Estimates, from a fitted model

compound | ML-estimated electronic permittivity
BF 2.2
YbFe4P12 21
Eu2CdSb2 14
BaZn(CO$_{3}$)$_{2}$ 2.9
Cd13Te4Se9 6.5
SrMn$_{3}$Bi$_{6}$TeSe$_{12}$ 16
Al$_{0.476}$Ga$_{0.084}$Pd$_{0.03}$Fe$_{0.41}$N 7.1
BaBi$_{2}$B$_{2}$O$_{7}$ 4.1
Rb$_{2}$FeMoAs$_{2}$S$_{8}$ 5.5
TmGaO$_{3}$ 3.7
Pt0.97Te0.3S1.7 17
ZnIn2O4 3.9
FeH$_{6}$Si$_{4}$O$_{6}$ 2.6
Ag$_{2}$V$_{2}$CoO$_{7}$ 5.1
CuNiBr$_{4}$ 5.0
InO 5.4
SrZr$_{4}$Ni$_{3}$O$_{12}$ 4.5
Na3N0.6As0.4 6.0
samarium trihydride 7.5
RbGeF$_{3}$ 2.3
zirconium tetrabromide 3.8
Cs$_{6}$Be$_{2}$S$_{3}$Cl$_{22}$ 3.1
YbI$_{2}$Cl$_{5}$ 3.7
BrO 3.8
InAs0.48P0.52 10
Ga8.3Fe0.7S8 6.5
Zn$_{0.94}$Fe$_{0.06}$O 3.8
Rb$_{2}$Tb$_{7}$S$_{15}$ [P2$_{1}$/c, No. 14] 5.7
KNdO$_{2}$ 3.5
rubidium copper trifluoride 2.6
K4Ca6Si3Sb7 9